Surrogate-model predictions

estimated HSE06 gives the (In<sub>C</sub> + Be<sub>Si</sub>) complex in 4H-silicon carbide in #186 a binding energy (positive if they attract) (Be_Si(-1) + In_C(0) → Be_Si–In_C(-1)) of 2.7 eV.
ML-HSE06 gives the (La<sub>Zn</sub> + As<sub>Zn</sub>) complex in wurtzite zinc oxide in #186 a binding energy (positive if they attract) (Fermi level at the valence band's top) of -1.25 eV.
surrogate HSE06 gives the (Mn<sub>i</sub> + V<sub>Al</sub>) complex in wurtzite aluminum nitride in #186 a binding energy (positive if they attract) (v_Al(0) + Mn_i(+2) → v_Al–Mn_i(+2)) of 4.42 eV.
ML-estimated HSE06 predicts that the (O<sub>i</sub> + Ga<sub>Si</sub>) complex in β-silicon nitride has a binding energy (positive if they attract) (between neutral defects) of 0.49 eV.
estimated HSE06 gives the (Fe<sub>i</sub> + Cu<sub>i</sub>) complex in monoclinic hafnium oxide in #14 a binding energy (positive if they attract) (Fermi level at the conduction band's bottom) of 0.4 eV.
surrogate HSE06 gives Ta on Zr's site next to interstitial C in monoclinic ZrO2 in P21/c a binding energy (positive if they attract) (Fermi level at the conduction band's bottom) of 0.59 eV.
ML-HSE06 predicts that Cu on Sn's site next to interstitial Li in rutile SnO2 in P42/mnm has a binding energy (positive if they attract) (Cu_Sn(-3) + Li_i(+1) → Cu_Sn–Li_i(-2)) of 2.14 eV.
ML-HSE06 gives the (F<sub>i</sub> + Cu<sub>i</sub>) complex in zincblende SiGe (ordered alloy) a binding energy (positive if they attract) (Fermi level at mid-gap) of 0.6 eV.
ML-HSE06 gives the (Zn<sub>C</sub> + Ge<sub>C</sub>) complex in cubic diamond (carbon) a binding energy (positive if they attract) (between neutral defects) of 1.96 eV.
surrogate HSE06 gives the (S<sub>O</sub> + Cl<sub>O</sub>) complex in rhombohedral lanthanum aluminate in #167 a binding energy (positive if they attract) (Fermi level at mid-gap) of 0.22 eV.
ML-estimated HSE06 gives the (H<sub>i</sub> + Fe<sub>i</sub>) complex in diamond cubic silicon a binding energy (positive if they attract) (Fe_i(0) + H_i(+1) → Fe_i–H_i(+1)) of 0.71 eV.
ML-estimated HSE06 predicts that the (Ge<sub>Zr</sub> + Cu<sub>Zr</sub>) complex in zircon-type ZrSiO<sub>4</sub> has a binding energy (positive if they attract) (Cu_Zr(-3) + Ge_Zr(-2) → Cu_Zr–Ge_Zr(-5)) of -1.24 eV.